CsSc₅S₈ [C2/m]
functional: ML-r2SCAN
hole density of states mass: 1.59 m_e